Estimates for ideal, clean interfaces

At the ML-predicted r²SCAN+rVV10 level, I4/mmm TiGa3(001) on Pm-3m HoHg(110) shows a work of separation W_sep of 2.4 J/m2. At the ML-predicted r²SCAN+rVV10 level, the Mo₂GaC(0001) (P6₃/mmc)/lithium antimonide (111) (Fm3̄m) interface (remark: this method failed a lab check: work of separation) shows a work of separation W_sep of 2 J/m2.